ML estimates for known or invented materials (not calculations):

ML-DFT (r2SCAN) run on Tl₂AgAl₃Ge₃O₁₂ (No. 9) finished: average LTC at 300 K excluding isotope scattering, from r2SCAN Boltzmann transport calculations = 0.88 W/m·K
ML-DFT (r2SCAN) run on MnPd₃Cu₄ (No. 71) finished: rigidity modulus = 57 GPa
ML-r2SCAN+rVV10 run on NaMgF₃ (001) (Pnma) deposited on Sc₂Se₃ (001) (Fddd) (remark: this method failed a lab check) finished: work of separation = 0.92 J/m2
ML-DFT (r2SCAN) run on Gd2B5 (P21/c), (10-1) surface finished: surface energy per unit area = 1.77 J/m2
ML-DFT (r2SCAN) run on Hf₄Mn₃CoSn₄Pt₄ (No. 216) finished: bulk modulus K = 143 GPa
ML-r2SCAN+rVV10 run on MnO₂ (100) (P4₂/mnm) deposited on LaP (100) (Fm3̄m) (remark: this method failed a lab check) finished: work of separation = 1.72 J/m2
ML-r2SCAN and r2SCAN+rVV10 run on Cu₂ZnTiS₄ (No. 121) finished: optical dielectric constant = 9.9
ML-r2SCAN+rVV10 with HSE06 band edges run on AuSn₄ (010) (Ccce)/CaO (100) (Fm3̄m) Schottky contact, coincidence cell 2 (remark: this method failed a lab check) finished: n-SBH = 2.60 eV
ML-DFT (r2SCAN) run on FeNi (Pmma), (111) surface finished: vacuum work function = 4.67 eV
ML-DFT (r2SCAN) run on CsRb₂SeF (No. 33) finished: predicted band-gap energy = 2.49 eV
ML-DFT (r2SCAN) run on Y₃AgSn₃ (No. 44) finished: intrinsic resistivity at 300 K = 64 uOhm cm
ML-DFT (r2SCAN) run on FeSnOCr (No. 129) finished: rigidity modulus = 30.8 GPa
ML-DFT (r2SCAN) run on GdIn2Ga3Cu3O12 (P21/c) finished: average LTC at 300 K excluding isotope scattering, from r2SCAN Boltzmann transport calculations = 7.0 W/m·K
ML-DFT (r2SCAN) run on Ba₅Nb₃O₁₂Cl (No. 176) finished: m_h = 13.5 m₀
ML-DFT (r2SCAN) run on glassy S₉₄Sn₆ (remark: a learned potential made the glass) finished: static dielectric constant = 5.46
ML-DFT (r2SCAN) run on SrCa₂WN₄ (No. 31) (remark: without LO-TO splitting) finished: ω_max(Γ) = 892 cm-1